Task: estimate the ML-r2SCAN meta-GGA result for Zr3SnO8 (Ia-3).
Answer: highest longitudinal phonon frequency at gamma 731 cm-1